| Compound | Space group | Theory | Mean electron effective mass [m_e] |
|---|---|---|---|
| orthorhombic KRbDy2PCl13 | Pnma, no. 62 | ML-r2SCAN+rVV10 | 2.8 |
| trigonal SrPtIrO6 | P312, no. 149 | ML-DFT-r2SCAN | 7.7 |
| LiHgScCl6 | P312 | ML-r2SCAN+rVV10 | 1.00 |
| monoclinic CuTi2O5 | C2/c, no. 15 | ML-r2SCAN+U | 5.2 |
| monoclinic NaBr2·6H2O | C2/m, no. 12 | ML-r2SCAN+rVV10 | 0.48 |
| tetragonal MgZn2MnS4 | I-42m, no. 121 | ML-DFT-r2SCAN | 0.37 |
| tetragonal Na2CdBr4 | I-4, no. 82 | ML-r2SCAN+rVV10 | 0.41 |
| UPuH2I4 | P-6m2 | ML-r2SCAN+rVV10 | 11.6 |